Properties predicted by machine learning for possibly hypothetical materials (not first-principles results):

formula & symmetry & theory & estimated energy band gap [eV] \\
\hline
NaSCN·2H₂O & C2/c & ML-HSE06 & 5.55 \\